Estimates, from a fitted model

Columns: ML-estimated direct gap [eV]; ML-estimated Debye temperature [kelvins]; ML-estimated melting point [K]; ML-estimated modulus of elasticity [GPa]; ML-estimated formation enthalpy [eV/atom]
LiBH9O2N is 7.24 400 471 24 -0.73
BaZr0.08Hf0.92N2 (P4/nmm) is 2.13 290 2086 120 -1.5
Si0.9In0.1 is 1.17 460 1170 130 0.01
KEuSe2 is 1.46 200 1435 46 -1.8
Cu2RuO4 is 0.61 380 1300 120 -0.9
CaV2C10Cl2O10 is 3.31 300 869 32 -1.1
Ga3GdC3 is 2.06 490 1677 240 -0.19
Cd3Zn2Ba4S9 is 3.14 250 1436 65 -1.6
Se3O8 is 4.64 210 349 25 -0.57
GeS0.8Se0.2 is 1.49 260 874 52 -0.34
TbFeN2 is 1.15 420 1928 180 -1.1
AgSmSrSe3 is 2.36 220 1479 67 -1.7
InSb0.8P0.2 is 0.43 210 868 59 -0.18
Te10P6In is 0.76 170 697 38 -0.03
MgF0.8Cl1.2 (P42/mnm) is 8.70 420 1140 69 -2.9
K2NaLaCl6 is 6.65 210 924 24 -2.4
Ga0.71Fe1.29O3 is 2.63 580 1740 210 -1.9
Cu2S2O7 is 2.99 360 763 63 -1.2
Cr2Se3O12 is 3.36 410 1115 90 -1.2
LaTeI is 2.23 160 1430 41 -1.8
B0.8Al0.22In1.96Ga1.02P4 is 2.03 370 1269 110 -0.31
GdDy3S6 is 2.04 290 1880 90 -2.3
PrCo0.06Fe0.94O3 is 2.08 460 2002 200 -2.8
Cs3Ca5Ce4As3S20 is 2.16 240 1303 45 -1.7
FeBa2SbS6 is 1.52 220 1213 41 -1.2
GeO0.6Se0.4 is 1.80 250 856 51 -0.9
Cs2AgBiBr3.7I2.3 (Fm-3m) is 2.35 130 820 22 -1.2
Sn2SbS1.9Se0.1I3 (Cmcm) is 1.55 150 678 25 -0.40
SnTb2Se5 is 0.88 230 1582 79 -1.5
NbNa3Te4 is 1.41 130 869 14 -0.75
Ir2CuGdCa6O15 is 1.15 400 1632 130 -2.4
Si3P4 is 1.39 490 1386 110 -0.23